LaY(BO3)2 in P1 was studied in ML-r²SCAN, where its elastic modulus c66 equals 55.1 GPa.

V_F^× in CuMoO3F2 in P2_1/m, #11 (fluorine-rich environment) was studied in ML-r²SCAN, where its ΔM_net equals 0.94 μ_B.